ML estimates for possibly hypothetical materials (not simulated directly):

When tetragonal TlZrY6P3N3 in P4/mmm is calculated with ML-r²SCAN, the estimated bandgap is 0.00 eV.
When orthorhombic PtCuLi in Cmcm is calculated with ML-GGA-PBEsol, the estimated bandgap is 0.00 eV.
We ran ML-r²SCAN on orthorhombic OsCs3H7 in Fmm2 and found that its estimated bandgap is 2.47 eV.
When Mn(NH2)2 in P42/nmc is calculated with ML-r2SCAN+U+rVV10, the estimated bandgap is 2.17 eV.
We ran ML-r²SCAN on monoclinic Fe2Ni2BaN4 in P2_1/m and found that its estimated bandgap is 0.00 eV.
When YGaN2 in P-31m is calculated with ML-r²SCAN, the estimated bandgap is 2.07 eV.
When monoclinic Pt2Ni4W3 in C2/m is calculated with ML-r²SCAN, the estimated bandgap is 0.00 eV.
We ran ML-r2SCAN+U on orthorhombic Si4BiMoPbO12 in Pnma and found that its estimated bandgap is 3.04 eV.